Surrogate-model predictions for known or invented materials (not simulated directly)

ML-DFT-r2SCAN run on LiCu₃O₂ (P3̄m1, #164) finished: vibrational free energy (298 K) = 16 meV/atom